Machine-learning estimates, not calculations

- monoclinic HfO2 (space group #14), vacancy-assisted diffusion of substitutional Se on O sites, charge state +2: ML-estimated r2SCAN migration barrier 2.73 eV
- 3C-SiC (space group #216), vacancy-assisted diffusion of substitutional As on Si sites, charge state -1: estimated r2SCAN migration barrier 3.85 eV
- w-AlN, Re replacing Al neighboring Li replacing Al: surrogate HSE06 binding energy of the complex (positive = bound) for p-type limit, E_F = E_v 0.11 eV
- CuAu-type In0.5Ga0.5As, Mg replacing In neighboring Ag replacing Ga, an ordered alloy: estimated HSE06 binding energy of the complex (positive = bound) for (Ag(Ga)-Mg(In))^1- from Ag(Ga)^0 + Mg(In)^1- 0.1 eV
- zinc-blende ZnSe (space group #216), Sn(i) diffusion, charge state +4: ML-predicted HSE06 migration barrier 1.66 eV
- rhombohedral AlLaO3 (space group #167), Pd(i) diffusion, charge state +1: ML-predicted r2SCAN migration barrier 1.77 eV
- Ge-I, Pd substitutional neighboring a N substitutional: ML-HSE06 binding energy of the complex (positive = bound) for (N(Ge)-Pd(Ge))^1+ from N(Ge)^1+ + Pd(Ge)^0 1.13 eV
- α-GaN, interstitial Ni atom neighboring C replacing Ga: surrogate HSE06 (remark: shallow levels aren't counted) (3+/2+) triple donor level below the conduction band 2.79 eV
- α-quartz SiO2, interstitial Na atom neighboring an interstitial Be atom: ML-estimated HSE06 (remark: shallow levels aren't counted) (1+/1-) transition level above the valence band 6.78 eV
- zinc-blende ZnS (space group F-43m), I on S's site next to a vacancy of S: ML-HSE06 (remark: shallow levels aren't counted) (3+/1+) transition level above the valence band 1.11 eV
- monoclinic ZrO2, Nb replacing Zr neighboring Mg replacing Zr: ML-HSE06 (remark: shallow levels aren't counted) (2-/3-) triple acceptor level above the valence band 4.84 eV
- molybdenite (MoS2) (space group #194), missing Mo atom neighboring Te replacing S: ML-estimated HSE06 binding energy of the complex (positive = bound) for E_F = E_v + E_g/2 1.15 eV
- sapphire (Al2O3), W replacing Al neighboring Ca replacing Al: ML-estimated HSE06 binding energy of the complex (positive = bound) for (Ca(Al)-W(Al))^1+ from Ca(Al)^1- + W(Al)^2+ 1.03 eV
- C (space group #227), interstitial F atom neighboring a B substitutional: surrogate HSE06 (remark: shallow levels aren't counted) (1-/2-) double acceptor level above the valence band 1.68 eV
- zincite (ZnO), interstitial Co atom neighboring Ga replacing O: ML-estimated HSE06 binding energy of the complex (positive = bound) for n-type limit, E_F = E_c 1.11 eV
- bixbyite In2O3, interstitial Ni atom neighboring a missing In atom: ML-predicted HSE06 binding energy of the complex (positive = bound) for (v(In)-Ni(i))^2+ from v(In)^0 + Ni(i)^2+ 1.61 eV
- ordered Hf0.5Zr0.5O2 (space group #7), missing Hf atom neighboring Ag replacing Hf, an ordered alloy: ML-HSE06 (remark: shallow levels aren't counted) (5-/6-) transition level above the valence band 2.49 eV
- cubic BAs (space group F-43m), Be on B's site next to Y on B's site: ML-HSE06 binding energy of the complex (positive = bound) for (Be(B)-Y(B))^0 from Be(B)^1- + Y(B)^0 + h⁺ 0.32 eV
- rutile GeO2 (space group #136), Ta replacing Ge neighboring K replacing Ge: estimated HSE06 (remark: shallow levels aren't counted) acceptor ionization energy (0/1-) 1.27 eV
- ZB InP, interstitial F atom neighboring Cd replacing In: ML-estimated HSE06 binding energy of the complex (positive = bound) for (Cd(In)-F(i))^0 from Cd(In)^1- + F(i)^1+ 0.46 eV
- rutile TiO2, interstitial F atom neighboring Sn replacing Ti: ML-HSE06 binding energy of the complex (positive = bound) for Fermi level at the host's own trapped hole's level -0.1 eV
- Cu2O (space group Pn-3m), Ge on Cu's site next to interstitial N: surrogate HSE06 binding energy of the complex (positive = bound) for n-type limit, E_F = E_c 0.55 eV
- zinc-blende AlAs (space group #216), Sn(i) diffusion, charge state +4: surrogate HSE06 migration barrier 2.3 eV
- ZnGaInO4 (space group #10), interstitial F atom neighboring Zr replacing In, an ordered alloy: ML-HSE06 (remark: shallow levels aren't counted) (2+/1+) double donor level above the valence band 0.14 eV